According to ML-HSE06 hybrid DFT, FGaO4S [#2] has a predicted VBM–CBM gap of 6.69 eV.
At the ML-HSE06 hybrid DFT level, AsGe8Si7Sn15Ta [#1] shows a predicted VBM–CBM gap of 0.45 eV.
At the ML-HSE06 hybrid DFT level, Rb3MoO3F3 [R3] shows a predicted VBM–CBM gap of 5.53 eV.
According to ML-HSE06 hybrid DFT, C4H5N3S [#14] has a predicted VBM–CBM gap of 4.02 eV.
According to ML-HSE06 hybrid DFT, In3Al8SbP12 [P1] has a predicted VBM–CBM gap of 0.88 eV.
At the ML-HSE06 hybrid DFT level, Lu12O42SiTiZr10 [#8] shows a predicted VBM–CBM gap of 5.29 eV.
According to ML-G0W0 with spin-orbit coupling, Ca3GeSe2S2 [Cm] has a predicted VBM–CBM gap of 1.67 eV.
According to ML-HSE06 hybrid DFT, CeF6Fr2Na [#225] has a predicted VBM–CBM gap of 4.40 eV.
At the ML-HSE06 hybrid DFT level, CsRbPdI4 [Pmmm] shows a predicted VBM–CBM gap of 1.93 eV.
At the ML-HSE06 hybrid DFT level, F11GaHf2V [#31] shows a predicted VBM–CBM gap of 3.66 eV.
According to ML-HSE06 hybrid DFT, BiCoTeO6 [P-31c] has a predicted VBM–CBM gap of 3.45 eV.
At the ML-HSE06 hybrid DFT level, NaCuBr4·2H2O [#62] shows a predicted VBM–CBM gap of 1.54 eV.